ML WSSe (S side down)/PtTe2
functional: ML-r²SCAN+rVV10 with HSE06 band edges
remark: this method failed a lab check
Schottky barrier to the conduction band: 0.44 eV

monoclinic Cu2GaAlSe2Ge2 in #5, missing germanium atom
functional: ML-r²SCAN with HSE06 band edges
remark: further charges may be stable
(1-/0) CTL above the VBM: 0.35 eV

V(110) on Ta-ended TaB2(0001) (aluminium diboride structure)
functional: ML-r²SCAN+rVV10
remark: this method failed a lab check
work of separation W_sep: 5.53 J/m^2

tetragonal TaPd5Se in #123
functional: ML-PBEsol
formation energy from the elements: -0.36 eV per atom

Ge/Ge0.96875Sn0.03125 interface, (001) orientation, at the in-plane lattice constant of GaAs
functional: ML-HSE06+SOC
remark: this method failed a lab check
electron barrier from Ge into Ge0.96875Sn0.03125: -0.05 eV

BP(110)–ZrRu2 interface
functional: ML-r2SCAN
interface energy per unit area: 0.91 J/m^2

MnCoNiMg in F-43m, (110) surface
functional: ML-RPBE
RPBE adsorption energy of C: 1.34 eV

orthorhombic PtAlP2 in #29
functional: ML-r2SCAN
bulk modulus K: 134 GPa

monoclinic Ag2Al2Te3Se in #5, aluminum-on-silver antisite defect
functional: ML-r²SCAN+rVV10 with HSE06 band edges
remark: further charges may be stable
(0/1+) CTL above the VBM: 1.28 eV

rhombohedral RbLaS2(10-14)/cubic NaBr(110) heterojunction
functional: ML-r²SCAN+rVV10 with HSE06 band edges
hole barrier from RbLaS2 into NaBr: 1.30 eV

orthorhombic ScTa2Ru5B2 in #65
functional: ML-r2SCAN
plasma frequency ω_p: 2.91 eV

monoclinic Hf11N15 in #12, (5 1 0) surface plane
functional: ML-r2SCAN
surface energy σ: 1.31 J/m^2

cubic KCs3I4 in #229, (1 1 1) surface plane
functional: ML-r²SCAN+rVV10
surface energy σ: 0.23 J/m^2

trigonal Cd2NiFeO6 in #149
functional: ML-r²SCAN+U and HSE06
electronic dielectric constant: 6.88

monoclinic ZnHfTa2O8 in #15
functional: ML-HSE06
static dielectric constant κ: 22.6

a-AsSbSe (atomic ratio As:Sb:Se = 18:17:65)
functional: ML-r²SCAN+D3
remark: a learned potential made the glass
predicted E_gap (excl. tail states): 1.32 eV